Machine-learning estimates, not calculations

ML-estimated r2SCAN+rVV10 gives R-3m PtTe(0001) on Fm-3m LuN(100) (remark: this method failed a lab check: work of separation) a separation work of 1 J m-2.